| Crystal | Space group | System | Theory | Remark | Result |
|---|---|---|---|---|---|
| a-Ga18Sb28Te54 (at.%) | - | - | ML-HSE06 | a learned potential made the glass | estimated Eg (without band tails) 1.39 eV |
| two-layer Ta4Co2PdSe12 | - | - | ML-r2SCAN+rVV10 | this method failed a lab check | interlayer separation energy 0.340 J m-2 |
| aluminum vanadate (AlVO4) | Cmmm | (010) facet | ML-r2SCAN | - | surface energy 0.52 J m-2 |
| film of PtSe2(0001) (P-3m1) on ScPO4(110) (I41/amd) | - | - | ML-r2SCAN+rVV10 with HSE06 band edges | this method failed a lab check | electron Schottky barrier 2.30 eV |